Surrogate-model predictions

1. monoclinic zirconium dioxide (space group P2_1/c, #14), Ni–Ti defect pair (Ni_{i}–Ti_{Zr}): ML-estimated HSE06 E_bind (energy released on pairing) for (Ti_{Zr}–Ni_{i})[+] formed from Ti_{Zr}[0] + Ni_{i}[+] 0.39 eV
2. HfZrO4 (space group Pc), vacancy of Hf next to interstitial O, an ordered alloy: estimated HSE06 E_bind (energy released on pairing) for E_F at the CBM -0.12 eV
3. 3C-silicon carbide (space group F-43m, #216), Fe–Ti defect pair (Fe_{i}–Ti_{Si}): estimated HSE06 E_bind (energy released on pairing) for (Ti_{Si}–Fe_{i})[2+] formed from Ti_{Si}[0] + Fe_{i}[2+] 0.55 eV
4. alpha-quartz silica, H–Ga defect pair (H_{i}–Ga_{Si}): ML-predicted HSE06 E_bind (energy released on pairing) for (Ga_{Si}–H_{i})[+] formed from Ga_{Si}[0] + H_{i}[+] 0.66 eV